Estimates, from a fitted model

# ML-estimated elastic constant C12 [GPa]; ML-estimated Debye characteristic temperature [K]
GaCu0.06Ag0.94Pt2 = 148 260
Ti0.96V0.21Cr0.366Fe1.464 = 93 470
Cd0.98Mg0.02 = 39.2 200
P7In3 = 45.5 290
Ba3MnV2O9 = 69 370
AlS = 31.4 320
Ba2GeO4 (dibarium germanate) = 49.8 310
Ba3Ce2O7 = 70 340
Mn0.9025Sn0.0475O = 115 490
Cu0.92Au0.08 = 122 320
Ti(SO4)2 (titanium(IV) sulphate) = 41.4 450
CrCoPt = 143 380
Ti0.3Ni1.7 = 146 450
Sb6.5Te0.5Mo3 = 74 280
Ba3Mn2Se5 = 31.8 200
Ta0.08W0.92 = 196 370